Machine-learning estimates, not calculations

At the surrogate r2SCAN+rVV10 level, Fm-3m Ir(111) on P42/mnm ZnSb2O6(101) (remark: this method failed a lab check: work of separation) shows an interfacial work of separation of 1.5 J/m2.
According to surrogate r2SCAN+rVV10, cubic GaN (110)/SrAl4O7 (001) has an interfacial work of separation of 1.4 J/m2.
According to surrogate r2SCAN+rVV10, Fd-3m Ge(100) on I4/mmm Ca4As2O(001) has an interfacial work of separation of 1 J/m2.
According to surrogate r2SCAN+rVV10, P42/nmc HfO2(101) on F-43m BP(111)B has an interfacial work of separation of 1.7 J/m2.
At the surrogate r2SCAN+rVV10 level, the interface between Fe (110) and baddeleyite-structured HfO2 (111) (remark: this method failed a lab check: a work of adhesion's change between two substrates) shows an interfacial work of separation of 1.6 J/m2.
According to surrogate r2SCAN+rVV10, A15 W (111)/LaSeF (0001) (remark: this method failed a lab check: work of separation) has an interfacial work of separation of 1.3 J/m2.
According to surrogate r2SCAN+rVV10, Ti3O (10-10)/Ag4SiO4 (110) (remark: this method failed a lab check: work of separation) has an interfacial work of separation of 3.8 J/m2.
At the surrogate r2SCAN+rVV10 level, PrPt2 (110)/ZrW2 (110) shows an interfacial work of separation of 4.9 J/m2.
At the surrogate r2SCAN+rVV10 level, SrHg (110)/SrTiO3 (110) (remark: this method failed a lab check: work of separation) shows an interfacial work of separation of 1.6 J/m2.
At the surrogate r2SCAN+rVV10 level, Cmcm LaRh(010) on I4/mmm Bi2O2Se(103) (remark: this method failed a lab check: work of separation) shows an interfacial work of separation of 1.8 J/m2.
At the surrogate r2SCAN+rVV10 level, NbRh3 (100)/Y2BiO2 (101) shows an interfacial work of separation of 2.2 J/m2.
At the surrogate r2SCAN+rVV10 level, Pd7Se4 (100)/CoAl (100) shows an interfacial work of separation of 3.6 J/m2.